At the ML-r2SCAN level, the (01-15) surface of Sc2BiTe [R-3m] shows a work function of 3.5 eV.
At the ML-HSE06 level, W vacancy in Li2HfWN4 [Pmn21] (remark: further charges may be stable) shows a transition level above valence band (+1/0) of 2.3 eV.
At the ML-r2SCAN level, amorphous As48Al30Y22 oxynitride with 6% N (remark: a learned potential made the glass) shows a formation energy of -2.6 eV/atom.
According to ML-r2SCAN, Fe20Al3B6 [Fm-3m] has a mean linear thermal expansion at 300 K of 11 ppm/K.
At the ML-r2SCAN+U+rVV10 and HSE06 level, monoclinic YVI5 [C2/m] shows a static permittivity of 6.1.
At the ML-r2SCAN level, a-SiO2/a-HfO2 (Ag oxide layer, 3.6×10¹⁴ cations cm⁻²) (remark: a learned potential made the glass; this method failed a lab check; the HfO2 is largely crystalline) shows a threshold shift of -0.95 V.
At the ML-r2SCAN level, Rh in hcp Co at 500 K shows a free energy of segregation to grain boundaries of -0.2 eV.
At the ML-RPBE level, orthorhombic CaLa3Co4Al8 (130) [Cmcm] shows an adsorption energy of O by RPBE of -2.2 eV.
According to ML-r2SCAN, monoclinic La5Mn2NiPS9 [C2/m] has a bulk modulus of 70 GPa.
At the ML-r2SCAN+rVV10 level, melt-quenched amorphous 43.6In2O3–27.4Ga2O3–29.1SiO2 (mol%) (remark: a learned potential made the glass) shows a density of 5.6 g/cm³.
At the ML-RPBE level, cubic Co2ZnSn (110) [Fm-3m] shows an adsorption energy of H by RPBE of -0.6 eV.
At the ML-r2SCAN+rVV10 level, amorphous Ta43Si35Ti22 oxide (remark: a learned potential made the glass) shows a Young's modulus of 80 GPa.
According to ML-r2SCAN, tetragonal AgBePO4 [I-4] has a bulk modulus of 105 GPa.
At the ML-r2SCAN+rVV10 level, monoclinic C16H12FeAs6S2 (110) [C2/c] (from the bulk band edges) shows an ionization energy of 4.4 eV.
According to ML-r2SCAN, the YPt3–gallium nitride (0001) interface has an interface energy of 1.0 J/m².
At the ML-r2SCAN level, cubic ZrPt2Zn [Fm-3m] shows a bulk modulus of 180 GPa.